Formula, Method, Remark, Result
CdS(10-10) [P6_3mc]/In2S3(010) [Cc] interface, ML-r2SCAN+rVV10 with HSE06 band edges, -, VBM of the film relative to the substrate -0.24 eV
amorphous SiO2/HfO2 stack with an oxide layer whose cations are 75% tin and 25% uranium, ML-DFT (r2SCAN), a learned potential made the glass; this method failed a lab check; the HfO2 is largely crystalline, threshold voltage shift -0.071 V
a-Nb0.8Y0.2O2.3 in contact with Si, ML-r2SCAN with hybrid band edges, a learned potential made the glass; this method failed a lab check, electron injection barrier 0.33 eV
BaTiO3(010) [Amm2] on top of LaCu2(10-11) [P6/mmm], ML-r2SCAN+rVV10, this method failed a lab check, work of separation W_sep 1.81 J m⁻²